aluminum (Al) in Fm-3m, Hf in dilute solid solution / ML-DFT (r2SCAN) / enthalpy of dissolution of the solute from its elemental form -1.1 eV
LaCo3O6 in C2/m, (131) surface, from the bulk band edges / ML-r2SCAN+U / ionization energy 5.7 eV
ML GaTe contacted by VTe2 / ML-r2SCAN+rVV10 with HSE06 band edges (remark: this method failed a lab check) / barrier height ΦBn 1.2 eV
YMnGa4 intermetallic in Cmcm / ML-DFT (r2SCAN) / bare plasma frequency ωpl 3.8 eV
sodium protactinium strontium nitride Na4Pa3SrN8 in P-3m1 / ML-DFT (r2SCAN) / heat of formation -1.1 eV/atom
GaZr2C2N in Immm, (150) surface / ML-DFT (r2SCAN) / surface energy per unit area 1.3 J/m^2
CsHSO4 in P21/m, (001) surface, from the bulk band edges / ML-DFT (r2SCAN) / ionization energy 6.9 eV
rhodium diphosphide (RhP2) in P2_1/c, silicon substituting for phosphorus / ML-r2SCAN with HSE06 band edges (remark: further charges may be stable) / (0/−) CTL above the VBM 0.0 eV
AcZrO2N in Pc / ML-DFT (r2SCAN) / heat of formation -3.1 eV/atom
amorphous Sr41Zr34In25 oxide / ML-r2SCAN+rVV10 (remark: a learned potential made the glass) / energy of formation -3.0 eV/atom
calcium lanthanum nitride Ca4LaN3 in R-3m, neutral nitrogen vacancy, N-rich regime / ML-DFT (r2SCAN) / formation enthalpy 3.0 eV
La2Pd2In intermetallic in Immm / ML-DFT (r2SCAN) / predicted band-gap energy 0.0 eV
ScHf3Zn4 intermetallic in Pmmm, (213) surface / ML-DFT (r2SCAN) / surface energy per unit area 1.9 J/m^2
Li2Pa2VCuO10 in Pm / ML-hybrid DFT (HSE06) / predicted band-gap energy 2.2 eV
YZr5Sn9P6N6 in I-4m2 / ML-DFT (r2SCAN) / bulk modulus K 80 GPa
potassium sodium gallium chloride KNaGa2Cl8 in R-3 / ML-r2SCAN+rVV10 / effective hole mass 10 m_0
barium cobalt oxide BaCo2O3 in Fdd2 / ML-hybrid DFT (HSE06) / predicted band-gap energy 3.0 eV
monocalcium aluminate (CaAl2O4) in Pbcn, (010) surface / ML-DFT (r2SCAN) / ionization energy 5.4 eV
crystalline Mn3YN4/Al2O3 interface, with 7 O/nm² at the interface / ML-DFT (r2SCAN) (remark: a learned potential made the glass; this method failed a lab check) / Φm,eff 5.2 eV
Ta2ReRhW intermetallic in P4/mmm, (100) surface / ML-DFT (r2SCAN) / E_vac − EF 4.3 eV
Li2CdSiO4 in Pmn2_1, (010) surface / ML-DFT (r2SCAN) / ionization energy 6.2 eV
CoAl(110) coating on BaF2(111) / ML-r2SCAN+rVV10 (remark: this method failed a lab check) / ideal work of separation 0.5 J/m^2
GaAs0.6875Sb0.3125/In0.0625Al0.8125Ga0.125As on GaAs(110) / ML-HSE06 with spin–orbit coupling (remark: this method failed a lab check) / VBO (GaAs0.6875Sb0.3125 − In0.0625Al0.8125Ga0.125As) 0.9 eV
magnesium zirconium antimonide MgZrSb in P4/nmm / ML-r2SCAN+rVV10 / bare plasma frequency ωpl 3.2 eV